{"compound": "Ga5Ag3Pt2Au25", "space_group": "Pmmm", "method": "ML-HSE06", "predicted VBM–CBM gap [eV]": 0.00}
{"compound": "NaTaO₃/AgSb₀.₅Ta₀.₅O₃ interface grown on LSAT(001)", "method": "an ML model of a dielectric-dependent hybrid+SOC", "remark": "this method failed a lab check", "conduction band discontinuity ΔE_c (positive if higher in AgTa₀.₅Sb₀.₅O₃) [eV]": 0.05}
{"compound": "Cu₃O₁₂Te₂Zn₃", "space_group": "Pccn, No. 56", "method": "ML-HSE06", "predicted VBM–CBM gap [eV]": 3.23}
{"compound": "Sr-Zn-Ga compound SrZn₁₀Ga₄", "space_group": "I4₁/amd, No. 141", "system": "(116) facet", "method": "ML-r2SCAN", "E_vac − E_F [eV]": 4.00}
{"compound": "amorphous Zr49Hf47La4 oxynitride with 35% N", "method": "ML-r2SCAN", "remark": "a learned potential made the glass", "zero-frequency dielectric constant": 26.0}
{"compound": "potassium sodium titanium oxide (K₂Na₂TiO₄)", "space_group": "P2₁/c, No. 14", "method": "ML-HSE06", "predicted VBM–CBM gap [eV]": 4.97}
{"compound": "InPa7O19", "space_group": "P-6c2", "method": "ML-r2SCAN", "electronic part of the relative permittivity at the r²SCAN level": 5.49}
{"compound": "monolayer TiS3 on Ru(0001)", "method": "ML-r2SCAN+rVV10 with HSE06 band edges", "remark": "this method failed a lab check", "n-type barrier height [eV]": 0.09}